a-Y$_{16.3}$Si$_{15.9}$Al$_{7.5}$O$_{45.8}$N$_{14.5}$ by ML-r2SCAN (remark: a learned potential made the glass) -> predicted gap with tail states 3.58 eV
amorphous La0.9Tm0.1O0.91N0.39 on GaP by ML-r2SCAN with hybrid band edges (remark: a learned potential made the glass; this method failed a lab check; 4f levels left out) -> electron barrier 0.36 eV
orthorhombic Dy$_{2}$SiCO$_{7}$(110) slab in Cmcm, No. 63 by ML-r2SCAN -> surface energy 0.90 J/m2
orthorhombic HoPd2Ge in Pnma, No. 62 by ML-r2SCAN -> formation energy -0.95 eV/atom